crystal & theory & unrelaxed work of separation [J/m²] \\
\hline
ML MoSSe (S side down) supported on Fe(110) & ML-r2SCAN+rVV10 & 1.65 \\
monolayer GaTe on Nb2CS2 & ML-r2SCAN+rVV10 & 0.27 \\
ML SnSe2 supported on Cd(10-10) & ML-r2SCAN+rVV10 & 0.66 \\
monolayer WSe2 on TiS2 & ML-r2SCAN+rVV10 & 0.31 \\